Machine-learning estimates, not calculations

- P43212 Y2Ge2O7(001) on Fm-3m KCl(100): ML-estimated r²SCAN+rVV10 W$_{sep}$ 0.4 J/m²
- Ir(001) on Ni2Si(101) (Co2Si structure): ML-estimated r²SCAN+rVV10 (remark: this method has passed no lab check, and failed one on pairs that react) W$_{sep}$ 4.9 J/m²
- orthorhombic CuTe(001) on top of cubic Pd(111): ML-estimated r²SCAN+rVV10 W$_{sep}$ 1.7 J/m²
- hexagonal YCu$_{5}$(10-10) on top of orthorhombic Cu$_{2}$CdGeS$_{4}$(010): ML-estimated r²SCAN+rVV10 (remark: this method failed a lab check: work of separation) W$_{sep}$ 1.9 J/m²
- I4/mmm TiAl3(001) on Pnma GdScO3(100): ML-estimated r²SCAN+rVV10 (remark: this method failed a lab check: work of separation) W$_{sep}$ 1.8 J/m²
- cubic Ni$_{3}$Si(110) on top of cubic Ir(110): ML-estimated r²SCAN+rVV10 W$_{sep}$ 5.7 J/m²
- Pm-3n Cr3Si(100) on Pnnm CaCl2(100): ML-estimated r²SCAN+rVV10 (remark: this method failed a lab check: work of separation) W$_{sep}$ 0.7 J/m²
- monoclinic Ni$_{3}$Sn$_{4}$(20-1) on top of hexagonal PtSn(10-11): ML-estimated r²SCAN+rVV10 W$_{sep}$ 2.3 J/m²
- hexagonal Nb$_{2}$AlC(0001) on top of rhombohedral B$_{6}$P(0001): ML-estimated r²SCAN+rVV10 (remark: this method failed a lab check: work of separation) W$_{sep}$ 5.6 J/m²
- I4/mmm Mn2Au(110) on Pnma TlAgTe(001): ML-estimated r²SCAN+rVV10 (remark: this method failed a lab check: work of separation) W$_{sep}$ 1.4 J/m²
- orthorhombic BaZnF$_{4}$(010) on top of monoclinic Ga$_{2}$O$_{3}$(100): ML-estimated r²SCAN+rVV10 W$_{sep}$ 0.7 J/m²
- cubic ErAs(100) on top of tetragonal CaHBr(001): ML-estimated r²SCAN+rVV10 (remark: this method failed a lab check: work of separation) W$_{sep}$ 0.3 J/m²
- Fm-3m Au(111) on I-42m Cu2ZnGeS4(103): ML-estimated r²SCAN+rVV10 (remark: this method failed a lab check: work of separation) W$_{sep}$ 0.9 J/m²
- cubic BaO(100) on top of tetragonal SrMoO$_{4}$(101): ML-estimated r²SCAN+rVV10 W$_{sep}$ 0.6 J/m²
- cubic NiAl(110) on top of orthorhombic SrSn(001): ML-estimated r²SCAN+rVV10 W$_{sep}$ 1.4 J/m²
- orthorhombic ZrSi(001) on top of orthorhombic VB(001): ML-estimated r²SCAN+rVV10 W$_{sep}$ 3.7 J/m²
- cubic MgRh$_{2}$O$_{4}$(111) on top of hexagonal Al$_{5}$C$_{3}$N(0001): ML-estimated r²SCAN+rVV10 W$_{sep}$ 2.2 J/m²
- cubic TmAu(111) on top of TaN(11-20) (P-6m2): ML-estimated r²SCAN+rVV10 W$_{sep}$ 3.2 J/m²
- P63/mmc Hf(10-10) on R-3m RbHoS2(10-14): ML-estimated r²SCAN+rVV10 (remark: this method failed a lab check: work of separation) W$_{sep}$ 1.5 J/m²
- cubic NbRuSb(110) on top of tetragonal ScVO$_{4}$(100): ML-estimated r²SCAN+rVV10 W$_{sep}$ 1.5 J/m²
- hexagonal Ru$_{2}$B$_{3}$(10-12) on top of tetragonal GeO$_{2}$(100): ML-estimated r²SCAN+rVV10 (remark: this method failed a lab check: work of separation) W$_{sep}$ 1.6 J/m²
- orthorhombic Hf$_{3}$AlN(001) on top of orthorhombic LiC(011): ML-estimated r²SCAN+rVV10 (remark: this method failed a lab check: work of separation) W$_{sep}$ 1.7 J/m²
- tetragonal Zr$_{2}$Ni(101) on top of rhombohedral RbHoSe$_{2}$(10-11): ML-estimated r²SCAN+rVV10 (remark: this method failed a lab check: work of separation) W$_{sep}$ 1.2 J/m²
- tetragonal Cu$_{2}$CdSiTe$_{4}$(001) on top of orthorhombic OsP$_{2}$(101): ML-estimated r²SCAN+rVV10 W$_{sep}$ 1.2 J/m²
- tetragonal V$_{5}$Si$_{3}$(101) on top of cubic ErMg(111): ML-estimated r²SCAN+rVV10 W$_{sep}$ 3.2 J/m²
- R-3m RbHoSe2(10-14) on P-1 In4Sn3O12(001): ML-estimated r²SCAN+rVV10 W$_{sep}$ 1.2 J/m²
- tetragonal Mo$_{2}$N(001) on top of cubic RuAl(111): ML-estimated r²SCAN+rVV10 W$_{sep}$ 4 J/m²
- tetragonal TaRu(101) on top of tetragonal Na$_{4}$OI$_{2}$(001): ML-estimated r²SCAN+rVV10 (remark: this method failed a lab check: work of separation) W$_{sep}$ 0.7 J/m²
- P4/mmm MnPd(110) on Fm-3m Pd(100): ML-estimated r²SCAN+rVV10 W$_{sep}$ 3.9 J/m²
- P-62m TaN(10-11) on Pnma Cr3C(010): ML-estimated r²SCAN+rVV10 W$_{sep}$ 4.7 J/m²
- Pm-3m KTaO3(110) on Cmcm AgCuS(010): ML-estimated r²SCAN+rVV10 W$_{sep}$ 0.7 J/m²
- hexagonal YSi$_{2}$(11-20) on top of cubic PtAl(100): ML-estimated r²SCAN+rVV10 W$_{sep}$ 2.1 J/m²